| Crystal | Symmetry | Case | Functional | Remark | Ionization energy [eV] |
|---|---|---|---|---|---|
| MnGeN2 | Pna21 | (120) surface | ML-r²SCAN+D4 | - | 4.38 |
| NaNb3O8(001) surface | P2/m, #10 | - | ML-r2SCAN meta-GGA | - | 7.51 |
| Ba5Ir2O10(110) surface | C2221, #20 | - | ML-r²SCAN+rVV10 | - | 2.84 |
| RbLi2Au3Cl12(001) surface | Pm, #6 | - | ML-r²SCAN+rVV10 | - | 7.23 |
| Sn7IrO16(100) surface | Immm, #71 | - | ML-r2SCAN meta-GGA | - | 6.73 |
| Sr2V6CuO18(011) surface | P2/c, #13 | - | ML-r²SCAN+U+rVV10 | - | 7.75 |
| InTeCl | P21/c | (100) surface | ML-r²SCAN+rVV10 | - | 6.67 |
| K3Mg2VF9(01-14) surface | P-3m1, #164 | - | ML-r²SCAN+U+rVV10 | - | 3.08 |
| KCaRhCl6(10-12) surface | P-31c, #163 | - | ML-r²SCAN+rVV10 | - | 6.37 |
| TiGe2Se4(001) surface | P21/m, #11 | - | ML-r²SCAN+rVV10 | - | 5.27 |
| P2O3F4 | Cmcm | (401) surface | ML-r²SCAN+rVV10 | - | 8.64 |
| BaSnTeO6 | P-31c | (11-24) surface | ML-r2SCAN meta-GGA | - | 6.47 |
| NaBiS2(0001) surface | R-3m, #166 | - | ML-r²SCAN+rVV10 | - | 3.57 |
| Cs3Ag3As2(0001) surface | R-3m, #166 | - | ML-r2SCAN meta-GGA | - | 2.34 |
| LiDyS2(01-18) surface | R-3m, #166 | - | ML-r2SCAN meta-GGA | 4f levels left out | 5.54 |
| Ba(IO3)2(3-2-12) surface | R3, #146 | - | ML-r2SCAN meta-GGA | - | 6.58 |
| LiCa3SiS3(110) surface | I-43m, #217 | - | ML-r²SCAN+rVV10 | - | 3.90 |
| K2At2(10-11) surface | P63/mmc, #194 | - | ML-r2SCAN meta-GGA | - | 5.06 |
| RbAg2CdGaS4 | P2/c | (010) surface | ML-r²SCAN+rVV10 | - | 5.27 |
| CaZnSiO4(012) surface | Pnma, #62 | - | ML-r2SCAN meta-GGA | - | 5.80 |
| Pb2Y2O7 | Fd-3m | (110) surface | ML-r2SCAN meta-GGA | - | 5.59 |
| PbMg2O4 | Imma | (101) surface | ML-r2SCAN meta-GGA | - | 5.32 |
| RbAcS2(0001) surface | P63/mmc, #194 | - | ML-r²SCAN+rVV10 | - | 2.51 |
| RbDy3Se5(101) surface | Pnma, #62 | - | ML-r²SCAN+rVV10 | 4f levels left out | 4.43 |
| TiCrBi6O14 | P4/nbm | (001) surface | ML-r2SCAN meta-GGA | - | 5.84 |
| LiAl2VN4(213) surface | I-42m, #121 | - | ML-r2SCAN meta-GGA | - | 4.83 |
| SrNdCuS3(210) surface | Pnma, #62 | - | ML-r2SCAN meta-GGA | 4f levels left out | 4.42 |
| ZnTe(100) surface | P4/nmm, #129 | - | ML-r2SCAN meta-GGA | - | 5.27 |
| Gd3AsO6 | C2/m | (131) surface | ML-r2SCAN meta-GGA | - | 5.03 |
| Bi2SnO5(110) surface | Cmcm, #63 | - | ML-r2SCAN meta-GGA | - | 5.53 |
| TiVO4(OH) | R3c, #161 | (11-20) facet | ML-r2SCAN meta-GGA | - | 7.88 |
| BaCaBiTaO6 | Pc | (010) surface | ML-r2SCAN meta-GGA | - | 5.57 |